{"formula": "ordered Ca₀.₅Sr₁.₅Ge", "sg": "Pmc2₁, orthorhombic", "xc": "ML-DFT (r2SCAN)", "remark": "without LO-TO splitting", "highest optical phonon frequency at Γ [cm^-1]": 187}
{"formula": "V₅SnB₆CS₂", "sg": "P3m1, trigonal", "xc": "ML-DFT (r2SCAN)", "remark": "without LO-TO splitting", "highest optical phonon frequency at Γ [cm^-1]": 943}